# ML estimates for real and hypothetical materials (not simulated directly)

We ran ML-r²SCAN+rVV10 on 1L WSSe (S side down)/Co (10-10) and found that its unrelaxed work of separation W_sep is 1.12 J/m2. When 1L MoS2/PtTe is calculated with ML-r²SCAN+rVV10, the unrelaxed work of separation W_sep is 0.33 J/m2.